Rough figures, taken from calculations and perturbed at random

| Compound | Case | Theory | Remark | Result |
|---|---|---|---|---|
| m-HfO₂ | Liᵢ–Ti_Hf | approximate HSE06 hybrid DFT | - | binding energy of the complex (positive = bound) for Ti_Hf[-1] + Liᵢ[+1] → (Ti_Hf–Liᵢ)[0] 0.54 eV |
| sapphire (Al₂O₃) | v_Al–F_O | approximate HSE06 hybrid DFT | - | (-1/-2) thermodynamic transition level above the valence band edge 1.76 eV |
| wurtzite AlN | v_Al–S_N | approximate HSE06 hybrid DFT | S_N–v_Al can rearrange into a lower defect | (+1/0) thermodynamic transition level above the valence band edge 1.39 eV |
| c-In₂O₃ | Oᵢ–Si_In | approximate HSE06 hybrid DFT | - | binding energy of the complex (positive = bound) for Si_In[+1] + Oᵢ[-2] → (Si_In–Oᵢ)[-1] 1.46 eV |